These calculated values have been blurred a little, so none is exact

We ran approximate r2SCAN on P_As with a neighbouring V_As, q = +1 in In0.5Ga0.5As, with In and Ga in alternate (001) planes (the real alloy is mostly random) and found that its migration barrier (within the (0 0 1) plane) is 2.66 eV.

We ran approximate HSE06 on migration of interstitial Ru in GaN [P63mc] (wurtzite, charge +2) (remark: At the highest saddle the closed shell isn't the lowest electronic state; If the spin changes on the way, to 2 unpaired electrons, the barrier in r2SCAN could be as low as 2.25 eV; If the spin changes on the way, to 2 unpaired electrons, the barrier in HSE06 could be as low as 2.46 eV) and found that its rate-limiting migration barrier (within the (0 0 1) plane) is 3.16 eV.

We ran approximate r2SCAN on N_Se + V_Se complex in the -1 charge state in ZnSe [F-43m] (zinc-blende) and found that its migration energy (in all three dimensions) is 2.9 eV.

We ran approximate r2SCAN on interstitial F atoms, q = -1 in WS2 (bulk 2H) (remark: r2SCAN's barrier changed by -0.12 eV from the smaller supercell to the larger, so it may not be converged in the cell's size) and found that its rate-limiting migration barrier (within the (0 0 1) plane) is 0.77 eV.

We ran approximate HSE06 on Ti on interstitial sites with charge 0 in BAs (zinc-blende, unpaired electrons: 2) and found that its activation energy for migration (in all three dimensions) is 3.23 eV.